pyrite-type ruthenium ditelluride, substitutional I on the Te site (I(Te)) by ML-r²SCAN with HSE06 band edges (remark: further charges may be stable) => (1+/0) thermodynamic transition level above the valence band edge 0.75 eV